Estimated by a model fitted to DFT

crystal, symmetry, case, theory, migration barrier [eV]
HfO2 (hafnium oxide), P2_1/c, "vacancy-assisted diffusion of substitutional As on O sites, monoclinic, q=-1", surrogate DFT (r2SCAN), 3.23